crystal, theory, intergranular segregation free energy [eV]
Ir solute in Mo at 700 K, ML-DFT-r2SCAN, -1.26